Sb4Ac2CuW2O13Cl5 (P-1), (10-1) surface
functional: ML-r²SCAN+rVV10
surface energy: 0.48 J/m2